Machine-learning estimates, not calculations

| Compound | Theory | Remark | Ideal work of separation [J/m2] |
|---|---|---|---|
| cubic Co₂MnGa(110) on a rhombohedral BiFeO₃(112̄0) substrate | ML-predicted r²SCAN+rVV10 | this method failed a lab check: work of separation | 2.14 |
| YB₂(101̄1) covered by Ba(110) | ML-predicted r²SCAN+rVV10 | this method has passed no lab check, and failed one on pairs that react | 1.41 |
| wurtz-kesterite Ag₂ZnSiS₄(010) on a β-FeSi₂(110) substrate | ML-predicted r²SCAN+rVV10 | - | 1.33 |
| bcc Na(110) on a cubic TaC(100) substrate | ML-predicted r²SCAN+rVV10 | - | 1.01 |
| trigonal MgCl₂(0001) on a cubic GeTe(111) substrate | ML-predicted r²SCAN+rVV10 | - | 0.16 |
| orthorhombic GeSe(100) on a cubic CdF₂(111) substrate | ML-predicted r²SCAN+rVV10 | - | 0.42 |
| P63/mmc Ti2InN(0001) on R-3 Ba2BiSbO6(10-11) | ML-predicted r²SCAN+rVV10 | this method failed a lab check: work of separation | 3.45 |
| AlB2-type YSi₂(101̄1) on a tetragonal TiAlN₂(110) [rock salt (100)] substrate | ML-predicted r²SCAN+rVV10 | - | 0.99 |